Properties predicted by machine learning (not simulated directly).

| formula | functional | remark | work of separation (WoS) [J m⁻²] |
|---|---|---|---|
| P-6m2 TaN(10-10) on Pnma InSbS3(001) | ML-r2SCAN+rVV10 | this method failed a lab check | 0.3 |
| film of NaCl-type InTe(111) on face-centered cubic Pt(111) | ML-r2SCAN+rVV10 | this method failed a lab check | 2.3 |
| film of ζ-Fe2N-type V2C(110) on tetragonal Ba2Nb5O9(001) | ML-r2SCAN+rVV10 | this method failed a lab check | 3.1 |
| film of monoclinic SrNb2O6(010) on α-CaF2(111) | ML-r2SCAN+rVV10 | this method failed a lab check | 0.8 |
| film of tetragonal TaMoN(001) on body-centered cubic Mo(100) | ML-r2SCAN+rVV10 | this method failed a lab check | 4.6 |
| film of trigonal Ti2O(01-11) on tetragonal BaHfN2(001) | ML-r2SCAN+rVV10 | this method failed a lab check | 1.2 |
| film of trigonal Sc2C(0001) on trigonal Ho2O2Se(0001) | ML-r2SCAN+rVV10 | this method failed a lab check | 1.8 |
| film of orthorhombic BeSiN2(010) on CsCl-type HoMg(100) | ML-r2SCAN+rVV10 | this method failed a lab check | 2.9 |
| film of rhombohedral NaScO2(10-14) on cubic SrO(100) | ML-r2SCAN+rVV10 | this method failed a lab check | 0.7 |
| film of tetragonal Sn(100) on hexagonal Zn(10-10), lattice match 2 | ML-r2SCAN+rVV10 | this method failed a lab check | 1.0 |
| P4/mmm MnAl(201) on F-43m CdSe(110) | ML-r2SCAN+rVV10 | this method failed a lab check | 1.2 |
| film of cubic HfRu(100) on hexagonal Hf(0001) | ML-r2SCAN+rVV10 | this method failed a lab check | 5.0 |
| film of trigonal ZrTe2(0001) on cubic ZrO2(111) | ML-r2SCAN+rVV10 | this method failed a lab check | 0.4 |
| film of monoclinic Sc2Si2O7(110) on trigonal Nd2O2Se(01-11) | ML-r2SCAN+rVV10 | this method failed a lab check | 1.1 |
| film of cubic HfO2(111) on tetragonal CuGaTe2(103), lattice match 3 | ML-r2SCAN+rVV10 | this method failed a lab check | 0.6 |
| film of body-centered cubic Li(100) on delafossite PrCuO2(01-12) | ML-r2SCAN+rVV10 | this method failed a lab check | 1.0 |